According to ML-HSE06 hybrid DFT, amorphous Ge23As37S40 (remark: a learned potential made the glass) has an estimated energy gap excluding band tails of 2.13 eV. At the ML-HSE06 hybrid DFT level, amorphous SiMgTiON (23 at.% Si, 14.9 at.% Mg, 2.4 at.% Ti, 47.8 at.% O and 11.9 at.% N) (remark: a learned potential made the glass) shows an estimated Eg including tail states of 3.75 eV. At the ML-HSE06 hybrid DFT level, amorphous S18Sb8Si8As50Se16 (remark: a learned potential made the glass) shows an estimated energy gap excluding band tails of 1.93 eV. At the ML-r2SCAN meta-GGA level, amorphous Sb47La40Y13 oxide (remark: a learned potential made the glass) shows an estimated Eg including tail states of 3.30 eV.